At the ML-r2SCAN level, Sc$_2$Ti$_3$Ga$_2$CoRh in P4mm shows a real part ε$_1$ of the complex permittivity for 633 nm light of 2.8.
According to ML-r2SCAN, YScZn17 in Imm2 has a real part ε$_1$ of the complex permittivity for 633 nm light of 0.4.
At the ML-r2SCAN level, ScHfSi in Pmc2$_1$ shows a real part ε$_1$ of the complex permittivity for 633 nm light of 3.6.
According to ML-r2SCAN, YScTa$_2$N$_4$ in Imma has a real part ε$_1$ of the complex permittivity for 633 nm light of -12.5.
According to ML-r2SCAN, MgPd$_2$Ga in Fm-3m has a real part ε$_1$ of the complex permittivity for 633 nm light of -8.2.
According to ML-r2SCAN, BaPdAsIr$_6$ in P-4 has a real part ε$_1$ of the complex permittivity for 633 nm light of -5.0.
At the ML-r2SCAN level, Pd$_2$AuPt in P4/mmm shows a real part ε$_1$ of the complex permittivity for 633 nm light of -14.7.
According to ML-r2SCAN, InNi$_8$Sn$_7$ in P4/mmm has a real part ε$_1$ of the complex permittivity for 633 nm light of -2.7.
According to ML-r2SCAN, Sc$_6$BaGa$_5$ in Cmmm has a real part ε$_1$ of the complex permittivity for 633 nm light of -0.6.
According to ML-r2SCAN+rVV10, TaNb$_2$Te$_5$ in C2/m has a real part ε$_1$ of the complex permittivity for 633 nm light of 9.4.
At the ML-r2SCAN level, AlSn$_3$Pd$_2$Rh$_2$Au$_2$ in Cmc2$_1$ shows a real part ε$_1$ of the complex permittivity for 633 nm light of -1.9.
According to ML-r2SCAN, GdPd$_2$Zn$_3$ in P6/mmm has a real part ε$_1$ of the complex permittivity for 633 nm light of -8.1.
According to ML-r2SCAN, Lu$_2$PtB$_6$ in Pbam has a real part ε$_1$ of the complex permittivity for 633 nm light of 5.8.
According to ML-r2SCAN, BaMg$_7$IrPt$_5$ in I-4m2 has a real part ε$_1$ of the complex permittivity for 633 nm light of -8.3.
At the ML-r2SCAN level, Sn$_2$O in Cmcm shows a real part ε$_1$ of the complex permittivity for 633 nm light of 1.1.
According to ML-r2SCAN, Si$_3$AuO in Pm-3m has a real part ε$_1$ of the complex permittivity for 633 nm light of -2.2.
According to ML-r2SCAN, Te10Ge6O in Fmm2 has a real part ε$_1$ of the complex permittivity for 633 nm light of 8.7.
At the ML-r2SCAN level, HfRh$_5$In$_4$ in Ibam shows a real part ε$_1$ of the complex permittivity for 633 nm light of 3.0.
According to ML-r2SCAN, TiNbVZn in P4mm has a real part ε$_1$ of the complex permittivity for 633 nm light of 3.0.
According to ML-r2SCAN, VCrCoIr in Pmmm has a real part ε$_1$ of the complex permittivity for 633 nm light of 3.3.
According to ML-r2SCAN, Sr2Rh5As4 in Fmmm has a real part ε$_1$ of the complex permittivity for 633 nm light of 0.6.
At the ML-r2SCAN level, HfIrFe5 in P4/mmm shows a real part ε$_1$ of the complex permittivity for 633 nm light of -1.7.
According to ML-r2SCAN, Sc$_3$AsS in Cmcm has a real part ε$_1$ of the complex permittivity for 633 nm light of 1.2.
At the ML-r2SCAN level, WNb2 in Cmcm shows a real part ε$_1$ of the complex permittivity for 633 nm light of -3.1.